Estimates, from a fitted model

# ML-estimated formation enthalpy [eV atom⁻¹]; ML-estimated modulus of rigidity [gigapascals]; ML-estimated highest phonon frequency [cm⁻¹]; ML-estimated bulk modulus B [GPa]
YbCr: 0.06 24 190 45.4
Tl2Hf2S5 (space group Pnma): -1.35 24 345 43.4
europium oxyfluoride: -3.81 56 453 132
monoclinic K2W2S7 (space group P2_1/c): -0.83 9 496 17.1
Mo2Ge: -0.16 100 325 236
MoSn2: -0.05 66 237 117
YMnI3Br2: -1.43 7.9 223 15.2
Ca0.2Hg2.8TeO6: -0.90 25 755 100
Hf2Mn: -0.15 41 238 117
K3FeF6: -2.91 17 518 38.4
tetragonal Ba3Ga2O6 (space group I4/mmm): -2.70 44 658 100
MgH8I2F4: -1.21 6.2 2644 12.6
K5ScO4: -2.04 18 481 42.3
SrO3: -1.64 33 946 70
Lu6WO12: -3.55 76 808 162
bismuth selenochloride: -0.67 13 227 30.0
GaCu: -0.13 49 250 106
yttrium sesquiselenide: -2.14 26 224 55
Li5Sn3: -0.37 21 356 31.7
Sc3B2: -0.60 63 570 100
HfSn2S6: -0.95 23 347 34.5
rubidium perbromate: -0.50 8 903 17.0
Ca2MoO4: -2.83 59 715 133
ErCuO2: -2.67 41 680 134